Machine-learning estimates, not calculations

At the ML-estimated HSE06 level, Y atom at an interstitial site, q = +3 in HfO2 in Pca21 (polar orthorhombic) shows a migration barrier of 2.49 eV. At the estimated HSE06 level, the interstitial Ta atom [+1] in CaF2 (fluorite-type) shows an activation energy for migration of 1.58 eV. According to ML-HSE06, the Si-on-N substitution immediately neighbouring the Li_Ga substitutional defect in hexagonal GaN has an association energy for Li_Ga(+1) + Si_N(+3) → Li_Ga–Si_N(+4) of 6.67 eV. At the estimated HSE06 level, interstitial vanadium diffusion in rhombohedral YOF in No. 166 (doubly positive) shows a migration barrier of 2.05 eV. At the ML-estimated r2SCAN level, Nb on Ge moving with a neighbouring V_Ge in charge state -3 in rutile GeO2 shows an energy barrier for diffusion (excluding formation) of 3.21 eV. According to estimated HSE06, N on the O sublattice immediately neighbouring one Te atom in place of a host O atom in wurtzite BeO (remark: shallow levels aren't counted) has a (-1/-3) level measured from the valence band maximum of 9.28 eV. According to ML-predicted HSE06, the N_O-Cu_i pair in alpha-quartz SiO2 (remark: shallow levels aren't counted) has a ε(0/-2) above the valence band maximum of 6.98 eV. At the surrogate HSE06 level, a nearest-neighbor pair of a vacant Si site and a Re atom occupying a Si site in β-Si3N4 shows a binding energy (positive if they attract) (between neutral defects) of 4.16 eV. According to ML-estimated HSE06, the first-neighbour pair formed by one F atom in an interstitial position and one S atom in place of a host N atom in hexagonal BN has a pair binding energy for a Fermi level at the valence band's top of -0.4 eV. At the estimated HSE06 level, the C_i defect adjacent to substitutional S on the Se site in cubic ZnSe (remark: shallow levels aren't counted) shows a ε(0/-1) − E_V of 1.9 eV. According to ML-estimated HSE06, C on Te's site next to interstitial C in zinc-blende CdTe has a binding energy (Fermi level at mid-gap) of 2.33 eV. At the estimated r2SCAN level, the Ta_Al-V_Al pair in the -1 charge state in AlAs (zinc-blende) shows a migration barrier of 1.98 eV.